Estimates for ideal, clean interfaces

Q: What does ML-r2SCAN+rVV10 give for a cubic copper(100)/orthorhombic indium monosulfide (100) stack (remark: this method failed a lab check: work of separation)?
A: The ideal work of separation (W_sep) is 1.24 J m⁻².

Task: estimate the ML-r2SCAN+rVV10 result for copper(111) in contact with CrB-type niobium monoboride (111) (remark: this method has passed no lab check, and failed one on pairs that react).
Answer: separation work 3.52 J m⁻²

Task: estimate the ML-r2SCAN+rVV10 result for a cubic tantalum(111)/cubic platinum(100) stack.
Answer: ideal work of separation (W_sep) 6.67 J m⁻²

Q: What does ML-r2SCAN+rVV10 give for P21/m Nb2Se3(10-1) on Pnma TiSi(210)?
A: The ideal work of separation (W_sep) is 0.9 J m⁻².

Task: estimate the ML-r2SCAN+rVV10 result for a cubic ZrW2(110)/cubic molybdenum(110) stack.
Answer: ideal work of separation (W_sep) 5.17 J m⁻²

Q: What does ML-r2SCAN+rVV10 give for lanthanum(001) in contact with C-terminated antiperovskite-type Ti3AlC(111) (remark: this method has passed no lab check, and failed one on pairs that react)?
A: The separation work is 3.04 J m⁻².

Q: What does ML-r2SCAN+rVV10 give for Pnma Sr2Si(010) on Fm-3m Mg2Sn(111)?
A: The ideal work of separation (W_sep) is 1.17 J m⁻².

Task: estimate the ML-r2SCAN+rVV10 result for a cubic Ni3Ge(100)/orthorhombic zirconium disilicide (021) stack.
Answer: ideal work of separation (W_sep) 4.81 J m⁻²

Q: What does ML-r2SCAN+rVV10 give for a cubic YbIn(111)/trigonal ditantalum nitride (0001) stack?
A: The ideal work of separation (W_sep) is 3.03 J m⁻².

Q: What does ML-r2SCAN+rVV10 give for a hexagonal tungsten carbide (10-10)/cubic calcium telluride (100) stack (remark: this method failed a lab check: work of separation)?
A: The ideal work of separation (W_sep) is 0.8 J m⁻².

Q: What does ML-r2SCAN+rVV10 give for silver(001) in contact with silicon nitride (10−10) (α-silicon nitride type) (remark: this method failed its lab check)?
A: The separation work is 1.27 J m⁻².

Task: estimate the ML-r2SCAN+rVV10 result for P63/mmc Ta2GaC(0001) on I-42m Cu2HgGeS4(001) (remark: this method failed a lab check: work of separation).
Answer: ideal work of separation (W_sep) 3.29 J m⁻²

Q: What does ML-r2SCAN+rVV10 give for Pm-3m PaIr3(100) on Im-3m W(100)?
A: The ideal work of separation (W_sep) is 5.84 J m⁻².

Task: estimate the ML-r2SCAN+rVV10 result for P-4m2 CdZnTe2(100) [zincblende (110)] on P-43m Cu3TaS4(110).
Answer: ideal work of separation (W_sep) 0.58 J m⁻²

Q: What does ML-r2SCAN+rVV10 give for a tetragonal Mn3Ga(001)/tetragonal ruthenium dioxide (100) stack?
A: The ideal work of separation (W_sep) is 4.18 J m⁻².

Task: estimate the ML-r2SCAN+rVV10 result for Rh(111) on ZrO2(001) (tetragonal zirconia structure) (remark: this method failed a lab check: a work of adhesion's change between two substrates).
Answer: separation work 1.5 J m⁻²

Task: estimate the ML-r2SCAN+rVV10 result for a cubic zinc ferrite (100)/orthorhombic silicon diselenide (110) stack.
Answer: ideal work of separation (W_sep) 0.37 J m⁻²

Task: estimate the ML-r2SCAN+rVV10 result for P63/mmc Mg(10-10) on F-43m SiC(111)B (remark: this method failed a lab check: work of separation).
Answer: ideal work of separation (W_sep) 2.88 J m⁻²

Task: estimate the ML-r2SCAN+rVV10 result for a hexagonal vanadium aluminum carbide (0001)/tetragonal AgLaOS(001) stack (remark: this method failed a lab check: work of separation).
Answer: ideal work of separation (W_sep) 2.12 J m⁻²

Q: What does ML-r2SCAN+rVV10 give for a cubic cobalt monosilicide (100)/hexagonal lanthanum fluoride selenide (10-12) stack (remark: this method failed a lab check: work of separation)?
A: The ideal work of separation (W_sep) is 1.12 J m⁻².

Q: What does ML-r2SCAN+rVV10 give for a cubic holmium monosulfide (100)/tetragonal copper indium sulfide (110) stack (remark: this method failed a lab check: work of separation)?
A: The ideal work of separation (W_sep) is 1.18 J m⁻².

Task: estimate the ML-r2SCAN+rVV10 result for Fd-3m LaNi2(100) on Pcca BiGaO3(100) (remark: this method failed a lab check: work of separation).
Answer: ideal work of separation (W_sep) 2.39 J m⁻²

Q: What does ML-r2SCAN+rVV10 give for a trigonal zirconium ditelluride (0001)/hexagonal tungsten carbide (10-10) stack?
A: The ideal work of separation (W_sep) is 0.49 J m⁻².

Task: estimate the ML-r2SCAN+rVV10 result for a hexagonal Pt2Si3(0001)/hexagonal tantalum disulfide (0001) stack.
Answer: ideal work of separation (W_sep) 1.26 J m⁻²

Task: estimate the ML-r2SCAN+rVV10 result for a hexagonal zinc oxide (10-10)/orthorhombic Cu2MgSiSe4(110) stack.
Answer: ideal work of separation (W_sep) 0.73 J m⁻²

Q: What does ML-r2SCAN+rVV10 give for a cubic Co2FeAl(100)/cubic FeNi3(100) stack?
A: The ideal work of separation (W_sep) is 4.43 J m⁻².

Task: estimate the ML-r2SCAN+rVV10 result for a tetragonal PaAs2(001)/cubic cadmium sulfide (110) stack (remark: this method failed a lab check: work of separation).
Answer: ideal work of separation (W_sep) 0.99 J m⁻²

Q: What does ML-r2SCAN+rVV10 give for Pm-3m ScPt(111) on P6/mmm AlB2(10-12)?
A: The ideal work of separation (W_sep) is 2.99 J m⁻².

Q: What does ML-r2SCAN+rVV10 give for a trigonal Sb2Te(0001)/cubic tantalum(110) stack?
A: The ideal work of separation (W_sep) is 2.46 J m⁻².

Task: estimate the ML-r2SCAN+rVV10 result for a cubic ytterbium(100)/cubic lanthanum antimonide (100) stack.
Answer: ideal work of separation (W_sep) 1.37 J m⁻²

Task: estimate the ML-r2SCAN+rVV10 result for P63/m Nb3Se4(10-10) on Pm-3m KMgF3(110) (remark: this method failed a lab check: work of separation).
Answer: ideal work of separation (W_sep) 0.71 J m⁻²

Q: What does ML-r2SCAN+rVV10 give for a tetragonal titanium trialuminide (112)/cubic cobalt disilicide (110) stack?
A: The ideal work of separation (W_sep) is 3.32 J m⁻².